Estimates for ideal, clean interfaces

At the ML-estimated r2SCAN+rVV10 level, the Al (111)/rutile-type TiO2 (100) interface (remark: this method failed a lab check: a work of adhesion's change between two substrates) shows a work of separation W_sep of 1.23 J m-2.
According to ML-estimated r2SCAN+rVV10, ScAs (100) [Fm-3m] on MgB2 (0001) [P6/mmm] has a work of separation W_sep of 2.28 J m-2.
According to ML-estimated r2SCAN+rVV10, VRh3 (111) [Pm-3m] on SrZn2P2 (0001) [P-3m1] (remark: this method failed a lab check: work of separation) has a work of separation W_sep of 2.41 J m-2.
At the ML-estimated r2SCAN+rVV10 level, PbZrO3 (001) [Pbam] on CdSnAs2 (100) [I-42d] shows a work of separation W_sep of 0.48 J m-2.
According to ML-estimated r2SCAN+rVV10, HoTl (110) [Pm-3m] on SrTiO3 (100) [Pm-3m] (remark: this method failed a lab check: work of separation) has a work of separation W_sep of 2.37 J m-2.
At the ML-estimated r2SCAN+rVV10 level, the Hf (0001)/W2C (111) interface (remark: this method has passed no lab check, and failed one on pairs that react) shows a work of separation W_sep of 4.46 J m-2.
At the ML-estimated r2SCAN+rVV10 level, the Ca (001)/LaInO3 (010) interface (remark: this method failed a lab check: a work of adhesion's change between two substrates) shows a work of separation W_sep of 3.39 J m-2.
At the ML-estimated r2SCAN+rVV10 level, Im-3m Fe(110) on P4/mmm CoPt(101) shows a work of separation W_sep of 4.68 J m-2.
At the ML-estimated r2SCAN+rVV10 level, P6/mmm CoSn(20-21) on Fm-3m PtIn2(111) shows a work of separation W_sep of 1.57 J m-2.
At the ML-estimated r2SCAN+rVV10 level, Ta (100) [Im-3m] on DyNiSb (100) [F-43m] (remark: this method failed a lab check: work of separation) shows a work of separation W_sep of 3.14 J m-2.
At the ML-estimated r2SCAN+rVV10 level, Cu (111) [Fm-3m] on VH2 (110) [Fm-3m] shows a work of separation W_sep of 2.55 J m-2.
At the ML-estimated r2SCAN+rVV10 level, CoSb3 (110) [Im-3] on Si (110) [Fd-3m] shows a work of separation W_sep of 1.94 J m-2.
According to ML-estimated r2SCAN+rVV10, PdSb2 (111) [Pa-3] on HfMo2 (111) [Fd-3m] has a work of separation W_sep of 4.18 J m-2.
At the ML-estimated r2SCAN+rVV10 level, DyH2 (110) [Fm-3m] on Ba2ZrS4 (001) [I4/mmm] (remark: this method failed a lab check: work of separation) shows a work of separation W_sep of 0.88 J m-2.
According to ML-estimated r2SCAN+rVV10, LaTe (100) [Fm-3m] on TaP (103) [I41md] has a work of separation W_sep of 1.71 J m-2.
At the ML-estimated r2SCAN+rVV10 level, Au(111) on WO2(100) (tugarinovite structure) (remark: this method has passed no lab check, and failed one on pairs that react) shows a work of separation W_sep of 1.35 J m-2.
According to ML-estimated r2SCAN+rVV10, HfRu (100) [Pm-3m] on TiTe2 (0001) [P-3m1] has a work of separation W_sep of 2.26 J m-2.
According to ML-estimated r2SCAN+rVV10, Ti3SiC2 (0001) [P63/mmc] on LiZnP (110) [F-43m] (remark: this method failed a lab check: work of separation) has a work of separation W_sep of 2.76 J m-2.
At the ML-estimated r2SCAN+rVV10 level, Ti3SiC2 (0001) [P63/mmc] on Nb (110) [Im-3m] shows a work of separation W_sep of 4.79 J m-2.
According to ML-estimated r2SCAN+rVV10, CaAgP (10-10) [P-62m] on PbS (100) [Fm-3m] has a work of separation W_sep of 1.15 J m-2.
At the ML-estimated r2SCAN+rVV10 level, P63/mcm Y5Ge3(10-10) on P42/mnm GeO2(100) (remark: this method failed a lab check: work of separation) shows a work of separation W_sep of 3.11 J m-2.
According to ML-estimated r2SCAN+rVV10, Cu (111) [Fm-3m] on Mo3Si (111) [Pm-3n] has a work of separation W_sep of 3.45 J m-2.
At the ML-estimated r2SCAN+rVV10 level, the Cu (111)/TaN-terminated Ta2N (10−11) interface (remark: this method has passed no lab check, and failed one on pairs that react) shows a work of separation W_sep of 2.6 J m-2.
According to ML-estimated r2SCAN+rVV10, P4/mbm Ta3B2(111) on C2/m AlWO4(20-1) (remark: this method failed a lab check: work of separation) has a work of separation W_sep of 1.94 J m-2.
At the ML-estimated r2SCAN+rVV10 level, Zr9S2 (001) [I41/amd] on SiO2 (001) [P41212] (remark: this method failed a lab check: work of separation) shows a work of separation W_sep of 3.2 J m-2.
According to ML-estimated r2SCAN+rVV10, AuSn (10-10) [P63/mmc] on Hf3Si2 (100) [P4/mbm] has a work of separation W_sep of 2.68 J m-2.
According to ML-estimated r2SCAN+rVV10, Pd2Si (11-21) [P-62m] on Pa (110) [I4/mmm] has a work of separation W_sep of 3.48 J m-2.
At the ML-estimated r2SCAN+rVV10 level, Au (110) [Fm-3m] on Ge (110) [Fd-3m] (remark: this method failed a lab check: work of separation) shows a work of separation W_sep of 2.03 J m-2.
According to ML-estimated r2SCAN+rVV10, C2/m NbAs2(10-1) on P63/mmc Mo2GaC(0001) has a work of separation W_sep of 3.22 J m-2.
According to ML-estimated r2SCAN+rVV10, Mg(0001) on Si-ended RuSi(111) (caesium chloride structure) (remark: this method has passed no lab check, and failed one on pairs that react) has a work of separation W_sep of 2.09 J m-2.
According to ML-estimated r2SCAN+rVV10, Cmcm MgTi2O5(110) on I-42m NiSi3P4(100) has a work of separation W_sep of 0.72 J m-2.
At the ML-estimated r2SCAN+rVV10 level, Ho (0001) [P63/mmc] on Cu2MgSiS4 (010) [Pmn21] (remark: this method failed a lab check: work of separation) shows a work of separation W_sep of 1.85 J m-2.